Neural-network predictions for real and hypothetical materials (not simulated directly).

With ML-r²SCAN+rVV10 with HSE06 band edges, we obtain for P21/m HfS3(001) on Pmc21 ScAlN2(010) [wurtzite (10-10)] a conduction offset (film less substrate) of -3.20 eV.